Surrogate-model predictions

Within estimated r2SCAN+rVV10, a film of hexagonal Hf₅Al₃N (101̄0) on tetragonal CaGeN₂ (001) (remark: this method failed a lab check: work of separation) is found to have a work of separation (WoS) of 2.6 J/m2.

Within estimated r2SCAN+rVV10, Fm-3m Al(110) on P63/mmc Er(10-10) is found to have a work of separation (WoS) of 2.6 J/m2.

Within estimated r2SCAN+rVV10, a TiN (001) coating on CaMoO₄ (001) (scheelite structure) (remark: this method failed a lab check: a work of adhesion's change between two substrates) is found to have an interfacial cleavage energy of 0.9 J/m2.

Fm-3m KBr(100) on Fm-3m NaBr(100) was studied in estimated r2SCAN+rVV10, where its work of separation (WoS) equals 0.2 J/m2.